| crystal | symmetry | case | functional | surface energy [J/m^2] |
|---|---|---|---|---|
| hexagonal Gd10Si8O3 | P6/mmm | (10-11) surface plane | ML-DFT-r2SCAN | 1.21 |
| orthorhombic LaTe | Cmce | (112) surface plane | ML-r2SCAN+rVV10 | 0.73 |
| trigonal Sr9Li2Ca9ZnCu6 | P-3m1 | (11-20) surface plane | ML-DFT-r2SCAN | 0.49 |
| monoclinic BiCoF5 | C2/c | (22-1) surface plane | ML-r2SCAN+U | 0.38 |
| ScMgPdCu | F-43m | (111) surface | ML-DFT-r2SCAN | 1.38 |
| cubic GaBi3O6 | Pa-3 | (110) surface plane | ML-DFT-r2SCAN | 0.43 |
| Gd2PtTe | P21/m | (001) surface | ML-r2SCAN+rVV10 | 0.83 |
| orthorhombic PdSnGe | Cmce | (100) surface plane | ML-DFT-PBEsol | 0.78 |
| tetragonal Rh2NbGa | I4/mmm | (112) surface plane | ML-r2SCAN+rVV10 | 2.15 |
| Sc6SbS3 | P21/m | (30-1) surface | ML-DFT-r2SCAN | 0.94 |
| orthorhombic LuWSe2 | Pnma | (112) surface plane | ML-DFT-r2SCAN | 0.60 |
| monoclinic Sr7Au5 | C2/m | (11-4) surface plane | ML-r2SCAN+rVV10 | 0.56 |
| Cu2GaBi | Fm-3m | (110) surface | ML-DFT-r2SCAN | 0.32 |
| trigonal Sr6PtTi5O18 | P3m1 | (11-20) surface plane | ML-r2SCAN+rVV10 | 1.54 |
| Y15PtMo8O32 | C2/m | (100) surface | ML-DFT-r2SCAN | 1.43 |
| SmAcHg2O5 | C2 | (31-2) surface | ML-DFT-r2SCAN | 0.63 |